Rough figures, taken from calculations and perturbed at random

{"compound": "HfZrO4", "space_group": "Pc", "system": "C on O's site next to C on O's site, an ordered alloy", "method": "approximate hybrid DFT (HSE06)", "remark": "a level of C_O–C_O may be missing", "binding energy of the complex (positive if bound) for C_O²⁻ + C_O⁰ → (C_O–C_O)²⁻ [eV]": 2.78}
{"compound": "m-HfO2", "system": "complex of an oxygen vacancy and a substitutional yttrium impurity at the hafnium site", "method": "approximate hybrid DFT (HSE06)", "binding energy of the complex (positive if bound) for Y_Hf⁻ + V_O⁻ → (Y_Hf–V_O)²⁻ [eV]": 0.05}